These calculated values have been blurred a little, so none is exact

crystal, symmetry, case, method, charge-state transition level (+3/+2) referenced to the VBM [eV]
MgO (magnesium monoxide), Fm-3m, Sc_Mg–V_O complex, approximate HSE06, 2.17